Task: estimate the ML-r2SCAN result for Ga8LaCa6SrO24 (Fmmm).
Answer: bulk modulus K 162 GPa

Task: estimate the ML-r2SCAN+rVV10 with HSE06 band edges result for I-42d CoInS2(110) with a P-4m2 HgCdTe2(100) [zincblende (110)] overlayer.
Answer: valence band offset of the film with respect to the substrate 0.43 eV

Q: What does ML-r2SCAN give for Tc2SmSi2(116) (I4/mmm)?
A: The ΔE_F* (r2SCAN) is -1.99 eV.

Q: What does ML-r2SCAN give for a dilute Cr solute in Zr (P63/mmc)?
A: The heat of solution with respect to the pure elemental solute is 0.77 eV.